Neural-network predictions.

Sr0.7Ti0.3O1.3 glass was studied in ML-r2SCAN+rVV10 (remark: a learned potential made the glass), where its mass per unit volume equals 4.26 g/cc.
YbAl3Tl2F18 in Pbca was studied in ML-HSE06, where its estimated energy gap equals 5.07 eV.
Within ML-r2SCAN with HSE06's shift, silicon aluminum oxynitride glass (Al/(Si+Al) = 0.43, N/(N+O) = 0.38) (remark: a learned potential made the glass; this method failed a lab check) is found to have an estimated optical band gap Eg from the Tauc plot of 5.31 eV.
Within ML-r2SCAN, an isolated Mo solute atom in Ca (calcium) in Im-3m is found to have a dissolution energy from the elemental solute of 1.84 eV.
HfZrTl4Sn2Se8 in P212121 was studied in ML-r2SCAN+rVV10, where its bulk modulus B0 equals 31.4 GPa.
Ti7Ge4Se17 in I4/m was studied in ML-r2SCAN, where its formation energy equals -0.95 eV per atom.
Within ML-r2SCAN, Cd3(SbO4)2 in P3m1 (temperature: 300) is found to have a κL (avg., isotopically pure, 300 K, r2SCAN-BTE) of 2.51 W/m-K.
Mg3Ni2Rh in P4/mmm was studied in ML-r2SCAN, where its bulk modulus B0 equals 106 GPa.
Within ML-r2SCAN, the (101) facet of Ra2NiWO6 in I4/m is found to have an E_vac − E_VBM of 4.46 eV.
Within an ML model of the study of adsorption in HSE06+D4 (starting from r2SCAN's structures), the (011) facet of Ca3Si2Bi4BAs in P21/m is found to have a HSE06-D4 Ead of O of -0.88 eV.
Within ML-r2SCAN+rVV10, the (-112) facet of Li2Mo3Se4 in P-1 (from the bulk band edges) is found to have an E_vac − E_VBM of 4.79 eV.
Within ML-G0W0 with spin-orbit coupling, CdAlSiAs3 in Cc is found to have an estimated energy gap of 1.94 eV.
Within ML-PBEsol, the (112) facet of Ca2Ni4AlP3 in P-4m2 is found to have a work function Φ of 3.90 eV.
The (110) facet of Ag2TaSn in Fm-3m was studied in ML-r2SCAN, where its r2SCAN-calculated hydrogen adsorption energy ΔE_H equals -0.69 eV.
Within ML-r2SCAN, Mg2Sn3O8 in R-3m is found to have a me* of 0.31 m_0.
Within ML-r2SCAN+rVV10, amorphous Mg51Zr39Ta10 oxide (remark: a learned potential made the glass) is found to have a mass per unit volume of 4.95 g/cc.
Within ML-HSE06, the (210) facet of ZrSnF6 in Fm-3m (from the bulk band edges) is found to have an E_vac − E_VBM of 7.88 eV.
GaRhO3 in P-1 was studied in ML-r2SCAN, where its estimated energy gap equals 1.41 eV.
The (116) surface of Ge2SiSb in I-42d was studied in ML-r2SCAN, where its surface energy σ equals 0.65 J/m².
Within ML-r2SCAN, CaYCu4Be3Al3 in C2 is found to have a bare plasma frequency ωpl of 4.20 eV.
O vacancy diffusion in Pb2Tc3O8 in C2/m (ion charge: -2, path: the easiest) was studied in ML-HSE06 on a learned potential's paths, where its migration energy ΔEm equals 0.97 eV.
Within ML-r2SCAN with HSE06's shift, Ga0.11Ge0.47Se0.42 glass (remark: a learned potential made the glass; this method failed a lab check) is found to have an estimated optical band gap Eg from the Tauc plot of 0.70 eV.
F on O's site in C14H8N6O2 in P21/c was studied in ML-r2SCAN with HSE06 band edges (remark: further charges may be stable), where its (0/-) acceptor level above the valence band equals 2.81 eV.
Within ML-r2SCAN+rVV10, KCl(110)/KI(100) (remark: this method failed a lab check) is found to have an ideal work of separation (W_sep) of 0.25 J/m².